formula & space group & system & functional & remark & result \\
\hline
Pb$_3$Ru/amorphous Al$_2$O$_3$ & - & - & ML-r2SCAN meta-GGA & a learned potential made the glass & unrelaxed work of separation 0.22 J/m² \\
Pd$_8$AlTe$_2$ & C2/m & - & ML-r2SCAN meta-GGA & - & bulk modulus B 129 GPa \\
Sc$_2$Au$_2$Tl & P4/mbm & (100) slab & an ML model of the study of adsorption in HSE06 (starting from r2SCAN's structures) & - & DFT-HSE06 adsorption energy of atomic hydrogen -0.60 eV \\
La$_3$Rh$_2$Gd & P4/mmm & (102) slab & ML-r2SCAN+rVV10 & - & E$_{vac}$ − E$_F$ 2.88 eV \\